A fitted model's guesses for possibly hypothetical materials:

ML-r2SCAN+rVV10 gives BaHgO2 (space group C2/m) a bulk modulus B_0 of 52 GPa.
ML-r2SCAN+U gives Cs3 N5 Np3 O24 P1 (space group P1) a bulk modulus B_0 of 16 GPa.